Surrogate-model predictions

Task: estimate the ML-r2SCAN+rVV10 result for the NbPd$_3$(112) (I4/mmm)/W(110) (Im$\bar{3}$m) interface.
Answer: work of separation 4.69 J/m2

Task: estimate the ML-r2SCAN+rVV10 result for Al(111) in contact with TiSi(210) (remark: this method has passed no lab check, and failed one on pairs that react).
Answer: work of separation 2.11 J/m2